Surrogate-model predictions

tetragonal SrTiO3 (I4/mcm), substitutional Sn on the Ti site adjacent to the Fe-on-Sr substitution
functional: ML-estimated HSE06
remark: shallow levels aren't counted
+1/0 transition level relative to the CBM (downward): 1.85 eV

hafnon (HfSiO4), complex of a manganese atom occupying a silicon site and a V_Si vacancy
functional: ML-estimated HSE06
remark: shallow levels aren't counted
0/-1 transition level relative to the CBM (downward): 4.94 eV